Estimated by a model fitted to DFT

Compound & Space group & Case & Theory & Remark & Result \\
\hline
β-Ga2O3 & - & Mo substituting for Ga in the first coordination shell of one Si atom in place of a host O atom & ML-predicted HSE06 & - & binding energy (positive if they attract) (Mo_Ga(+3) + Si_O(+4) → Mo_Ga–Si_O(+7)) -2.57 eV \\
HfZrO4 & Pc & I_O-Na_Hf pair, an ordered alloy & ML-predicted HSE06 & - & binding energy (positive if they attract) (I_O(+1) + Na_Hf(-1) → I_O–Na_Hf(0)) 2.37 eV \\
zinc-blende SiGe & F-43m & one Au atom in place of a host Ge atom immediately neighbouring the N-on-Ge substitution, an ordered alloy & ML-estimated HSE06 & - & fixed-charge binding energy (q = -2) 0.63 eV \\
diamond-cubic Ge & Fd-3m & complex of a Sn_Ge substitution and interstitial F & surrogate HSE06 & shallow levels aren't counted & depth of the +1/-1 level below the CBM 0.63 eV \\
wurtzite AlN & - & S on N's site next to Y on Al's site & ML-predicted HSE06 & shallow levels aren't counted & thermodynamic +1/0 level above the valence band 5.04 eV \\
zinc-blende ZnSe & F-43m & Ge_Zn-Cu_i complex & ML-estimated HSE06 & - & reaction energy gain for Ge_Zn(+2) + Cu_i(+1) → Ge_Zn–Cu_i(+3) -0.71 eV \\
cubic Y2O3 & Ia-3 & one Na atom in place of a host Y atom next to an interstitial Mn atom & ML-estimated HSE06 & shallow levels aren't counted & 0/-1 charge-state transition energy above the VBM 3.43 eV \\
orthorhombic Si2N2O & - & S_int(+2) & ML-r2SCAN & - & rate-limiting migration barrier 0.94 eV \\
2H-MoS2 & P63/mmc & Mg on Mo's site next to Zn on Mo's site & estimated HSE06 & - & equilibrium binding energy at the valence band's top 1.18 eV \\
4H-SiC & P63mc & complex of substitutional Se on the Si sublattice and an extra, interstitial N atom & estimated HSE06 & shallow levels aren't counted & distance of the +1/0 level below the conduction band 0.64 eV \\
polar orthorhombic HfO2 & - & Lu_Hf-Ta_Hf pair & estimated HSE06 & shallow levels aren't counted & transition level above valence band (-5/-6) 5.83 eV \\
WSe2 & - & +1 state of Cr interstitial, bulk 2H & ML-predicted r2SCAN & - & migration energy 0.87 eV \\